# Learned estimates of DFT results for known or invented materials (not first-principles results)

| Crystal | Space group | System | Method | Formation energy [eV] |
|---|---|---|---|---|
| monoclinic In2PbRb2O6 | No. 12 | neutral O vacancy, O-rich | ML-HSE | 2.7 |
| orthorhombic Ga4RhSc | No. 63 | neutral Rh vacancy, Rh-rich | ML-r²SCAN | 2.2 |
| orthorhombic copper zinc germanium sulfide | No. 31 | neutral S vacancy, S-rich | ML-r²SCAN | 2.3 |
| hexagonal GaVTiC | No. 187 | neutral Ti vacancy, Ti-rich | ML-r²SCAN | 4.7 |
| tetragonal Sc4Ca2P3O2 | No. 139 | neutral O vacancy, O-rich | ML-r²SCAN | 6.7 |
| orthorhombic Ga2Ca6Sb | No. 71 | neutral Ca vacancy, Ca-rich | ML-r²SCAN+rVV10 | 1.3 |
| monoclinic B2H6FMgN7 | No. 14 | neutral N vacancy, N-rich | ML-r²SCAN+rVV10 | 2.4 |
| trigonal Zr2CN4 | No. 164 | neutral C vacancy, C-rich | ML-r²SCAN | 3.4 |
| triclinic BiBa3O5 | No. 2 | neutral O vacancy, O-rich | ML-r²SCAN+rVV10 | 2.0 |
| cubic GeHfS4 | No. 216 | neutral S vacancy, S-rich | ML-HSE | 1.3 |
| orthorhombic TaPr3N4 | No. 65 | neutral N vacancy, N-rich | ML-r²SCAN | 3.2 |
| rhombohedral Ir6LaK3O19 | No. 146 | neutral O vacancy, O-rich | ML-r²SCAN | 0.2 |